Estimated by a model fitted to DFT

When an orthorhombic Cu2GeTe3(010)/cubic LaPd3(100) junction is calculated with ML-estimated r2SCAN+rVV10, the W_sep is 1.93 J m⁻². When a cubic Fe(110)/orthorhombic CaSnO3(010) junction is calculated with ML-estimated r2SCAN+rVV10 (remark: this method failed a lab check: work of separation), the W_sep is 2.65 J m⁻². We ran ML-estimated r2SCAN+rVV10 on a hexagonal Ti(0001)/orthorhombic Fe3Al2Si4(010) junction and found that its W_sep is 4.04 J m⁻². When a cubic Ba3SnO(110)/orthorhombic FeP2(001) junction is calculated with ML-estimated r2SCAN+rVV10 (remark: this method failed a lab check: work of separation), the W_sep is 1.43 J m⁻². When P6/mmm ZrB2(0001) on Pnma SrZrO3(001) is calculated with ML-estimated r2SCAN+rVV10 (remark: this method failed a lab check: work of separation), the W_sep is 2.25 J m⁻². We ran ML-estimated r2SCAN+rVV10 on an orthorhombic ZrGe2(010)/orthorhombic Sr2Ge(001) junction (remark: this method failed a lab check: work of separation) and found that its W_sep is 1.63 J m⁻². We ran ML-estimated r2SCAN+rVV10 on P6/mmm YCu5(0001) on P4/nmm BaHCl(001) (remark: this method failed a lab check: work of separation) and found that its W_sep is 0.66 J m⁻². When P-3m1 PtSe2(0001) on Pbcn BiVO4(001) is calculated with ML-estimated r2SCAN+rVV10 (remark: this method failed a lab check: work of separation), the W_sep is 0.32 J m⁻². When Fm-3m LaSb(100) on Fm-3m TiN(100) is calculated with ML-estimated r2SCAN+rVV10, the W_sep is 0.93 J m⁻². When a hexagonal Nb5N6(0001)/trigonal BaMg2As2(0001) junction is calculated with ML-estimated r2SCAN+rVV10 (remark: this method failed a lab check: work of separation), the W_sep is 2.22 J m⁻². We ran ML-estimated r2SCAN+rVV10 on a cubic Cu(111)/orthorhombic As2O5(101) junction (remark: this method failed a lab check: work of separation) and found that its W_sep is 1.55 J m⁻². We ran ML-estimated r2SCAN+rVV10 on a tetragonal Zr3Ge(100)/cubic K(110) junction and found that its W_sep is 0.9 J m⁻².